At the ML-HSE level, DyLu3MgPb4S11 (Immm, no. 71) shows an ion-clamped dielectric constant of 7.33.
At the ML-B3LYP level, Be3Cs4O5 (C2/c, no. 15) shows an ion-clamped dielectric constant of 2.80.